{"compound": "MgAuBi (111) surface", "space_group": "Pnma", "method": "ML-r2SCAN+rVV10", "WF [eV]": 4.1}